Estimated by a model fitted to DFT

{"formula": "Ge", "case": "diffusion of germanium-site lutetium via germanium vacancies, neutral charge state", "xc": "estimated r2SCAN", "migration barrier [eV]": 1.83}
{"formula": "ZrO2", "sg": "P42/nmc", "case": "vanadium migration by the interstitial mechanism, tetragonal, charge +5", "xc": "estimated HSE06", "migration barrier [eV]": 2.59}